Surrogate-model predictions

formula & space group & system & theory & result \\
\hline
h-BN & - & C on B's site next to interstitial Cr & ML-estimated HSE06 & binding energy associated with C_B(+1) + Cr_i(+1) → C_B–Cr_i(+2) -0.74 eV \\
c-In2O3 & - & Hf on In's site next to interstitial Li & surrogate HSE06 & binding energy with the Fermi level at the conduction band's bottom -0.34 eV \\
4H-SiC & P63mc & Sc at a Si site beside a Cl atom occupying a Si site & ML-HSE06 & equilibrium binding energy at mid-gap 1.03 eV \\
2H-MoS2 & - & W on Mo's site next to interstitial N & estimated HSE06 & binding energy at E_F = mid-gap 0.11 eV \\
diamond & - & substitutional In on the C site directly beside P occupying one C site & ML-HSE06 & binding energy (attraction positive) for In_C(+1) + P_C(+1) → In_C–P_C(+2) -1.01 eV \\
hexagonal La2O3 & - & Mg_La substitution beside a fluorine atom occupying an oxygen site & estimated HSE06 & binding energy (positive if they attract) (F_O(-1) + Mg_La(-1) → F_O–Mg_La(-2)) 0.26 eV \\
wurtzite GaN & - & In on Ga's site next to interstitial Cr & surrogate HSE06 & binding energy of the +1 complex 0.1 eV \\
zinc-blende GaAs & F-43m & gallium substituting for arsenic next to zirconium replacing a gallium atom & estimated HSE06 & binding energy for all-neutral constituents 1.55 eV \\
bixbyite Sc2O3 & - & Hf_Sc substitutional defect and an interstitial Na atom side by side & surrogate HSE06 & complex binding energy, Hf_Sc(+1) + Na_i(+1) → Hf_Sc–Na_i(+2) -0.19 eV \\
polar orthorhombic HfO2 & - & K on Hf's site next to interstitial Ni & ML-predicted HSE06 & complex binding energy for total charge -2 1.14 eV \\
Hf0.5Zr0.5O2 in hafnia's polar orthorhombic form, with Hf and Zr in alternate (001) planes & - & complex of a single I atom replacing O and Mg substituting for Zr at nearest-neighbour separation & ML-predicted HSE06 & defect-pair binding energy for I_O(+1) + Mg_Zr(0) → I_O–Mg_Zr(+1) 2.57 eV \\
theta-Al2O3 & - & F_O substitution next to P on the O site & estimated HSE06 & association energy for F_O(+1) + P_O(+1) → F_O–P_O(+2) -0.19 eV \\
zircon-type HfSiO4 & - & nearest-neighbor pair of scandium in place of one silicon atom and a rhenium atom occupying a hafnium site & ML-HSE06 & binding energy of the complex formed via Re_Hf(-2) + Sc_Si(-1) → Re_Hf–Sc_Si(-3) -0.22 eV \\
wurtzite AlN & - & 1NN complex of substitutional Be on the Al site with N at an interstitial site & ML-predicted HSE06 & binding energy (attraction positive) for Be_Al(-1) + N_i(-1) → Be_Al–N_i(-2) 0.04 eV \\
wurtzite BeO & - & 1NN complex of the Hf_Be substitutional defect with the N_i defect & ML-estimated HSE06 & energy lowering upon pairing, Hf_Be(+2) + N_i(+1) → Hf_Be–N_i(+3) -1.46 eV \\
sinoite (Si2N2O) & - & Mo-on-Si substitution in the first coordination shell of Li at an interstitial site & ML-estimated HSE06 & binding energy (positive if they attract) (Mo_Si(-1) + Li_i(-1) → Mo_Si–Li_i(-2)) 0.65 eV \\